Estimated by a model fitted to DFT

According to ML-r²SCAN+rVV10, Fe₃O₄(111) on MgSiAs₂(100) (remark: this method failed a lab check: work of separation) has a W_sep of 1.81 J/m2.

At the ML-r²SCAN+rVV10 level, cubic La(111) on MgSe(100) (remark: this method failed a lab check: work of separation) shows a W_sep of 1.17 J/m2.